Estimated by a model fitted to DFT

When a tungsten-on-hafnium substitution paired with an interstitial lithium atom in monoclinic HfO2 is calculated with ML-estimated HSE06, the binding energy (positive if they attract) (W_Hf(-3) + Li_i(0) → W_Hf–Li_i(-3)) is 1.21 eV.